Predictions of a model fitted to DFT for known or invented materials:

| Crystal | Space group | Case | Theory | Result |
|---|---|---|---|---|
| lanthanum yttrium silicide (LaYSi3) | Cmcm, No. 63 | (150) facet | ML-BEEF-vdW, on RPBE's structures | ΔE_ads of O* (DFT, BEEF-vdW) -1.78 eV |
| titanium iridium copper germanide (Ti2IrCuGe2) | I-42d, No. 122 | (114) facet | an ML model of the study of adsorption in HSE06 (starting from r2SCAN's structures) | E_ads of CO (HSE06) -2.08 eV |
| SrAl4 | R-3m | (11-26) surface | an ML model of the study of adsorption in HSE06+D4 (starting from r2SCAN+rVV10's structures) | E_ads(O) from HSE06+D4 -2.04 eV |
| MoNiB2 | P1 | (01-1) surface | an ML model of the study of adsorption in HSE06 (starting from r2SCAN's structures) | E_ad of H using HSE06 -0.68 eV |
| scandium telluride (Sc3Te5) | Cmmm, No. 65 | (221) facet | ML-r2SCAN | E_ads of OOH (r2SCAN) 2.83 eV |
| yttrium zirconium niobium boride (YZrNbB6) | R3m, No. 160 | (11-26) facet | ML-BEEF-vdW, on RPBE's structures | ΔE_ads of H* (DFT, BEEF-vdW) -0.99 eV |
| La-Ru-Ag compound La3RuAg | Cmcm, No. 63 | (110) facet | ML-r2SCAN | energy of fluorine adsorption with the regularized-restored SCAN (r²SCAN) functional -3.01 eV |
| mercury zinc telluride (HgZn3Te4) | P-43m, No. 215 | (100) facet | an ML model of the study of adsorption in HSE06+D4 (starting from r2SCAN's structures) | E_ads(S) from HSE06+D4 0.58 eV |
| (11-21)-oriented PbMgTeO6 surface | P321, No. 150 | - | ML-r2SCAN | energy of hydrogen adsorption with the regularized-restored SCAN (r²SCAN) functional -2.38 eV |
| thulium sulfide (Tm11S14) | Cm, No. 8 | (010) facet | ML-r2SCAN | energy of oxygen adsorption with the regularized-restored SCAN (r²SCAN) functional -2.16 eV |
| La2Hf2O7 | P21 | (001) surface | ML-RPBE | RPBE ΔE_ads(*H) 0.96 eV |
| rhodium zinc germanide (Rh3Zn2Ge) | P-3m1, No. 164 | (10-13) facet | ML-RPBE | RPBE ΔE_ads(*O) 0.84 eV |